A fitted model's guesses for materials that may not exist (not simulated directly).

Calculations on Te in the Cu matrix (T = 600 K) with ML-r2SCAN meta-GGA yield a free energy of solute segregation to grain boundaries of -0.94 eV.

Calculations on Re in the Cu matrix (T = 850 K) with ML-r2SCAN meta-GGA yield a free energy of solute segregation to grain boundaries of -0.26 eV.

Calculations on Mn in the Co matrix (T = 900 K) with ML-r2SCAN meta-GGA yield a free energy of solute segregation to grain boundaries of -0.25 eV.

With ML-r2SCAN meta-GGA, we obtain for Ru in the Al matrix (T = 450 K) a free energy of solute segregation to grain boundaries of -0.48 eV.

With ML-r2SCAN meta-GGA, we obtain for Ca in the Rh matrix (T = 850 K) a free energy of solute segregation to grain boundaries of -1.18 eV.

Calculations on S in Ru at 500 K with ML-r2SCAN meta-GGA yield a free energy of solute segregation to grain boundaries of -1.69 eV.

With ML-r2SCAN meta-GGA, we obtain for As in the Ni matrix (T = 800 K) a free energy of solute segregation to grain boundaries of -0.62 eV.

With ML-r2SCAN meta-GGA, we obtain for H in the Cu matrix (T = 800 K) a free energy of solute segregation to grain boundaries of -0.20 eV.

With ML-r2SCAN meta-GGA, we obtain for I in the Ru matrix (T = 600 K) a free energy of solute segregation to grain boundaries of -1.44 eV.

With ML-r2SCAN meta-GGA, we obtain for B in the Ru matrix (T = 600 K) a free energy of solute segregation to grain boundaries of -1.66 eV.

With ML-r2SCAN meta-GGA, we obtain for Be in the Cu matrix (T = 850 K) a free energy of solute segregation to grain boundaries of -0.40 eV.

Calculations on V in the Ru matrix (T = 900 K) with ML-r2SCAN meta-GGA yield a free energy of solute segregation to grain boundaries of -0.18 eV.

With ML-r2SCAN meta-GGA, we obtain for Ga in the Ag matrix (T = 600 K) a free energy of solute segregation to grain boundaries of -0.19 eV.

With ML-r2SCAN meta-GGA, we obtain for Bi solute in hcp Co at 550 K a free energy of solute segregation to grain boundaries of -0.96 eV.

With ML-r2SCAN meta-GGA, we obtain for Rh in the Ni matrix (T = 800 K) a free energy of solute segregation to grain boundaries of -0.24 eV.

With ML-r2SCAN meta-GGA, we obtain for Br solute in hcp Co at 600 K a free energy of solute segregation to grain boundaries of -1.11 eV.

Calculations on Te in the Mo matrix (T = 600 K) with ML-r2SCAN meta-GGA yield a free energy of solute segregation to grain boundaries of -1.36 eV.

With ML-r2SCAN meta-GGA, we obtain for Sn solute in hcp Co at 450 K a free energy of solute segregation to grain boundaries of -0.58 eV.

Calculations on I in Cu at 850 K with ML-r2SCAN meta-GGA yield a free energy of solute segregation to grain boundaries of -1.26 eV.

Calculations on Hf in the Cu matrix (T = 400 K) with ML-r2SCAN meta-GGA yield a free energy of solute segregation to grain boundaries of -0.88 eV.

With ML-r2SCAN meta-GGA, we obtain for Be in the Ti matrix (T = 650 K) a free energy of solute segregation to grain boundaries of -0.38 eV.

With ML-r2SCAN meta-GGA, we obtain for Pb in the Rh matrix (T = 600 K) a free energy of solute segregation to grain boundaries of -0.88 eV.

Calculations on Te in the Al matrix (T = 650 K) with ML-r2SCAN meta-GGA yield a free energy of solute segregation to grain boundaries of -1.08 eV.

With ML-r2SCAN meta-GGA, we obtain for Ir in the Au matrix (T = 500 K) a free energy of solute segregation to grain boundaries of -0.06 eV.